ML estimates for real and hypothetical materials (not first-principles results):

[ML-r²SCAN] tetragonal Cr6 Sn1 Ti6 Zn3 (P4_1, no. 76): plasma frequency = 1.95 eV
[ML-r²SCAN] hexagonal As2 Hf3 Ru3 Sn1 (P-62m, no. 189): plasma frequency = 3.20 eV
[ML-r²SCAN] tetragonal Fe4 Ni15 Ti1 (P4/mmm, no. 123): plasma frequency = 3.75 eV
[ML-r²SCAN] tetragonal Al1 Au7 Ir14 V21 (P4/mmm, no. 123): plasma frequency = 3.06 eV
[ML-r²SCAN] tetragonal Bi4 Ca1 P5 Ta1 (P4_2/mnm, no. 136): plasma frequency = 3.79 eV
[ML-r²SCAN] tetragonal Ba1 Cu2 In1 S4 (I-42m, no. 121): plasma frequency = 1.82 eV
[ML-r²SCAN] monoclinic La6 Mg1 Ru2 (C2/m, no. 12): plasma frequency = 2.55 eV
[ML-r²SCAN] tetragonal Mg1 Ru2 Zr2 (P4/mbm, no. 127): plasma frequency = 3.35 eV
[ML-r²SCAN] rhombohedral Ho1 In9 N26 Ta10 Zn3 (R-3m, no. 166): plasma frequency = 2.81 eV
[ML-r²SCAN] hexagonal In1 Mg1 Sc1 (P6_3/mmc, no. 194): plasma frequency = 3.29 eV
[ML-r²SCAN] monoclinic Al3 C3 Gd2 Mn4 (C2/c, no. 15): plasma frequency = 1.66 eV
[ML-r²SCAN] TiIrAl5 (P4/mmm): plasma frequency = 4.69 eV